Properties predicted by machine learning for possibly hypothetical materials (not simulated directly)

ML-r2SCAN+rVV10 run on Nd₄B₄C₄AsSn₂ [Cmce] finished: shear modulus = 61 GPa
ML-r2SCAN meta-GGA run on ordered Cd₀.₂₅Zn₀.₇₅Se [R3m] finished: lattice contribution to the thermal conductivity at room temperature (directional average, single isotope per element, r2SCAN + BTE) = 7 W m⁻¹ K⁻¹
ML-r2SCAN meta-GGA run on fcc gold, Ru as a dilute alloying solute finished: ΔH_sol (elemental solute reference) = 1.4 eV
ML-r2SCAN meta-GGA run on NaCdGa₃Ru₂F₁₈ [R3̄] finished: conduction-band effective mass = 27 m_0
ML-r2SCAN meta-GGA run on La₂ScSn [P4/mmm], neutral La monovacancy (V_{La}), La-rich regime finished: E_form = 1.2 eV
ML-r2SCAN meta-GGA run on Sr₂LaGeSi₂ [Fmmm] finished: electrical resistivity at 300 K = 95 μΩ-cm
ML-r2SCAN meta-GGA run on Hf₅Ag₂Bi [I4/mcm], neutral Bi monovacancy (V_{Bi}), Bi-rich regime finished: E_form = 3.5 eV
ML-r2SCAN, quasi-harmonic to first order run on AlZn₁₂Ga₂O₁₅ [P4/m] finished: average linear CTE at room temperature (r2SCAN) = 9 ppm/K
ML-r2SCAN with hybrid band edges run on amorphous PYO4 on SiGe (remark: a learned potential made the glass; this method failed a lab check) finished: conduction band offset (insulator minus the semiconductor) = 3.3 eV
ML-r2SCAN+rVV10 with HSE06 band edges run on F-43m BAs(110) on R-3m RbLaO2(10-14) finished: valence band offset Ev(film) − Ev(substrate) = 0.3 eV
ML-r2SCAN+rVV10 run on Na3Li7Sn4Te6Se3 [I212121] finished: shear modulus = 15 GPa
ML-r2SCAN+rVV10 run on amorphous Zr31Hf28Y24Ti17 oxide (remark: a learned potential made the glass) finished: ΔE_form = -3.7 eV/atom